Estimated by a model fitted to DFT

bulk hexagonal BN, P-on-B substitution adjacent to P at a site normally held by B by ML-estimated HSE06 => binding energy associated with P_B(0) + P_B(+1) → P_B–P_B(+1) 0.75 eV
silicon, F_i-Mn_i pair by surrogate HSE06 => binding energy (positive if they attract) (F_i(+1) + Mn_i(0) → F_i–Mn_i(+1)) 1.26 eV
3C-SiC (F-43m), nearest-neighbour pair of the Ni_i defect and C occupying one Si site by surrogate HSE06 => binding energy when E_F lies at the conduction band's bottom 0.91 eV
zinc-blende GaAs, In atom occupying a Ga site next to a N_i interstitial by ML-estimated HSE06 => binding energy (positive if they attract) (Fermi level at the valence band's top) 0.1 eV
α-Al2O3 (R-3c), first-neighbour pair formed by N on the O sublattice and substitutional Fe on the Al site by ML-estimated HSE06 => pair binding energy at total charge -3 -1.04 eV
cubic Y2O3 (Ia-3), Zr at a site normally held by Y as a nearest neighbour of the Mo-on-Y substitution by ML-HSE06 => binding energy for Mo_Y(-1) + Zr_Y(-1) → Mo_Y–Zr_Y(-2) 0.52 eV
wurtzite AlN (P63mc), complex of selenium substituting for nitrogen and interstitial lithium by ML-estimated HSE06 => binding energy (positive if they attract) (Se_N(+1) + Li_i(+1) → Se_N–Li_i(+2)) -0.43 eV
wurtzite GaN (P63mc), complex of a single K interstitial and Cl at a site normally held by N at nearest-neighbour separation by ML-estimated HSE06 => Fermi-level-dependent binding energy at mid-gap -0.89 eV
rhombohedral LaAlO3, Y_Al substitutional defect with Mg occupying one Al site as its nearest neighbour by surrogate HSE06 => energy gain upon Mg_Al(0) + Y_Al(+1) → Mg_Al–Y_Al(+1) 0.38 eV
monoclinic ZrO2, S on O's site next to W on Zr's site by ML-predicted HSE06 => binding energy evaluated at mid-gap 0.42 eV
zinc-blende InP (F-43m), Lu occupying one In site in the first coordination shell of Fe at an interstitial site by estimated HSE06 => binding energy for Lu_In(0) + Fe_i(0) → Lu_In–Fe_i(0) 0.15 eV
quartz-type GeO2, complex of substitutional F on the O site and a single C atom replacing O at nearest-neighbour separation by ML-predicted HSE06 => defect-pair binding energy for C_O(+2) + F_O(+1) → C_O–F_O(+3) -0.7 eV
2H-MoS2 (P63/mmc), N on S's site next to interstitial Ni by ML-predicted HSE06 => binding energy (attraction positive) for N_S(-1) + Ni_i(+1) → N_S–Ni_i(0) 0.9 eV
HfO2 (Pca21), single Zr atom replacing Hf in the first coordination shell of W at a site normally held by Hf by ML-HSE06 => charge-conserving binding energy for W_Hf(-4) + Zr_Hf(0) → W_Hf–Zr_Hf(-4) 0.17 eV
zinc-blende SiGe (F-43m), B at a site normally held by Ge immediately neighbouring the K_i defect, an ordered alloy by estimated HSE06 => binding energy (positive if they attract) (Fermi level at the valence band's top) 0.32 eV
bixbyite In2O3 (Ia-3), Li_i defect with a single Cl atom replacing O as its nearest neighbour by estimated HSE06 => equilibrium binding energy at the conduction band's bottom -0.29 eV
tetragonal SrTiO3, Co interstitial as a nearest neighbour of one Ga atom in place of a host Sr atom by ML-HSE06 => binding energy for Ga_Sr(+1) + Co_i(+1) → Ga_Sr–Co_i(+2) 0.51 eV
monoclinic Ga2O3, single Ga vacancy next to P on the O sublattice by ML-HSE06 => neutral binding energy 5.71 eV
alpha-quartz SiO2 (P3221), C occupying one O site directly beside a single O interstitial by ML-HSE06 => energy gain upon C_O(-2) + O_i(-2) → C_O–O_i(-4) -2.24 eV
bixbyite Sc2O3, Mg_Sc substitutional defect in the first coordination shell of one Fe atom in an interstitial position by estimated HSE06 => binding energy (positive if they attract) (Mg_Sc(-1) + Fe_i(+2) → Mg_Sc–Fe_i(+1)) 1.05 eV
2H-WS2 (P63/mmc), Mn on W's site next to interstitial Ni by estimated HSE06 => charge-neutral pair binding energy 0.4 eV
wurtzite ZnO, V_Zn-Mn_i pair by ML-predicted HSE06 => binding energy of the +3 complex 4.12 eV
HfZrO4 (Pc), Hf vacancy beside substitutional Ge on the Hf sublattice, an ordered alloy by estimated HSE06 => neutral binding energy 0.73 eV
zircon (ZrSiO4), interstitial K beside Ti on the Si site by ML-HSE06 => neutral-state association energy 1.9 eV